Ge/In0.25Al0.3125Ga0.4375As0.75P0.25 on GaAs(110) by ML-HSE06 + SOC (remark: this method failed a lab check) => electron barrier from the first layer into the second 0.23 eV
interface of GaP with InxAl1−xP (x = 0.375) on a (001) In0.25Ga0.75P substrate by ML-HSE06 + SOC (remark: this method failed a lab check) => electron barrier from the first layer into the second -0.13 eV
interface of In0.375Al0.375Ga0.25As0.8125P0.1875 with AlAs1−xPx (x = 0.875) on a (001) GaAs substrate by ML-HSE06 + SOC (remark: this method failed a lab check) => electron barrier from the first layer into the second -0.40 eV
interface of In0.125Ga0.875As0.75Sb0.25 with InP on a (110) InP substrate by ML-HSE06 + SOC (remark: this method failed a lab check) => electron barrier from the first layer into the second 0.14 eV
interface of Si with Si1−xGex (x = 0.84375) on a (001) Si0.40625Ge0.59375 substrate by ML-HSE06 + SOC (remark: this method failed a lab check) => electron barrier from the first layer into the second 0.69 eV
interface of InxGa1−xAs (x = 0.125) with AlxGa1−xAs (x = 0.0625) on a (110) GaAs substrate by ML-HSE06 + SOC (remark: this method failed a lab check) => electron barrier from the first layer into the second 0.14 eV
Zn0.4375Mg0.5625Se/InAs0.625P0.375 on InP(001) by ML-HSE06 + SOC (remark: this method failed a lab check) => electron barrier from the first layer into the second -0.85 eV
interface of Zn0.9375Mg0.0625S0.25Te0.75 with InxGa1−xSb (x = 0.1875) on a (001) InP substrate by ML-HSE06 + SOC (remark: this method failed a lab check) => electron barrier from the first layer into the second -0.26 eV
interface of Si0.125Ge0.8125Sn0.0625 with AlP on a (001) Si substrate by ML-HSE06 + SOC (remark: this method failed a lab check) => electron barrier from the first layer into the second -0.36 eV
interface of InxAl1−xN (x = 0.25) with In0.25Al0.625Ga0.125N on a (0001) ZnO substrate by ML-HSE06 + SOC (remark: this method failed a lab check) => electron barrier from the first layer into the second -0.09 eV
interface of InxGa1−xAs (x = 0.9375) with CdS1−xTex (x = 0.4375) on a (110) InAs substrate by ML-HSE06 + SOC (remark: this method failed a lab check) => electron barrier from the first layer into the second 0.58 eV
interface of In0.25Al0.375Ga0.375As with InP on a (110) InP substrate by ML-HSE06 + SOC (remark: this method failed a lab check) => electron barrier from the first layer into the second -0.05 eV